Formula & Symmetry & Method & Enthalpy of formation [eV per atom] \\
\hline
TlTeO$_{2}$F & #11 & ML-r2SCAN+rVV10 & -1.36 \\